Wherever a method is named below, the value is a machine-learned estimate of what it would give, not a calculation or measurement. Some random noise has been added.

Within the estimated r2SCAN approximation, the segregation energy per atom (most stable interface position minus a position inside the semiconductor) for a single Zn interstitial at the interface between Hf and Si(110) (remark: an idealized interface) takes the value -2.3 eV.
The short answer is that the estimated HSE06 total binding energy (neutral cluster relative to all its separate neutral parts, positive if bound) for the dopant-decorated vacancy MgSbV in diamond cubic Si (Fd-3m) is 3.9 eV.
Density functional theory with estimated r2SCAN puts the segregation energy per atom (most stable interface position minus a position inside the semiconductor) for the Ge_Si substitutional defect at the TaRu/Si(111) interface (remark: an idealized interface) at 0.1 eV.
Within the estimated HSE06 approximation, the binding energy (positive if they attract) (between neutral defects) for an interstitial boron atom neighboring a carbon-for-oxygen substitution in cubic In₂O₃ takes the value about 2.57 eV.
Property: interfacial segregation energy (energy at the preferred interface site, taking the semiconductor interior as zero); system: one W atom in an interstitial position at the Si(100) face beneath a layer of CuTe (remark: an idealized interface); estimated r2SCAN value: about -0.25 eV.
Estimated HSE06 binding energy (positive if they attract) (between neutral defects) for a pair made of a silver atom occupying a germanium lattice site and the iron interstitial in zinc-blende SiGe (F4̄3m, atomically ordered alloy): 1.4 eV.
Next is the In_Ge substitutional defect sitting between the Hf2Si (CuAl2 type) film and the Ge(100) surface (remark: an idealized interface), where estimated r2SCAN puts the segregation energy (negative when the best interface site is more stable than a site inside the semiconductor) at -0.9 eV.
If estimated HSE06 is used for Sn on Si's site next to vanadium on Ge's site in zinc-blende SiGe (F-43m, an ordered alloy), the resulting binding energy of the complex (> 0 is attractive) for neutral pair from neutral constituents is about 0.42 eV.
For the Ir(001)/Y2O3(110) (bixbyite type) interface with 6.3 B atoms per square nanometre (remark: not checked against measurements), the estimated r2SCAN relaxed work of separation (impurity left on the energetically preferred surface) is 2.1 J m⁻².
Within estimated r2SCAN, the minimum segregation energy (interface minus semiconductor interior, at the most favourable site) for interstitial S located at the Si(111)/PtGe (MnP type) boundary (remark: an idealized interface) comes to -1.4 eV.
The estimated HSE06 result for the binding energy (positive if they attract) (between neutral defects) of a Be–Na defect pair (Be_Ge–Na_i) in diamond-cubic Ge is 1.46 eV.
Note that the estimated r2SCAN separation energy per unit area (after relaxation, impurity kept on the side that minimizes the energy) for Bi(0001) in contact with W-ended W2B(001) (CuAl2 type) across an interface containing 2.4 C atoms per square nanometre (remark: not checked against measurements) is 1.5 J m⁻².
Estimated r2SCAN puts the segregation energy (dopant energy at the best interface site minus that inside the semiconductor) for the Zn_Si substitutional defect sitting between the PdCu3 (relaxed from COD 5910109) film and the SiGe(110) surface (remark: an idealized interface) at about -1.2 eV.
Estimated r2SCAN+rVV10 | PtCoO2(11-20) (delafossite type) covered first with S at 1/3 monolayer coverage and then with CuPd(110) (remark: this method has passed no lab check, and failed one on pairs that react) | relaxed separation work | about 1.6 J m⁻²
Next is a Ge–Re defect pair (GeSi–ReSi) in alpha-quartz SiO2, where estimated HSE06 puts the binding energy of the complex for neutral defects (isolated defects minus complex) at 1.29 eV.
Checked the estimated r2SCAN interface segregation energy for the NbIr (relaxed from COD 2310164)/Si(110) heterointerface hosting interstitial Li (remark: an idealized interface) and got -0.8 eV.
